CsLiO2 (P63/mmc) by ML-DFT-r2SCAN → r2SCAN-BTE orientationally averaged lattice thermal conductivity at 300 K in the isotopically pure limit 2.24 W/mK
Cu2SiSe3 (Cc), at 300 K by ML-r2SCAN+rVV10 → lattice contribution to thermal conductivity in the isotopically pure limit 3.4 W/mK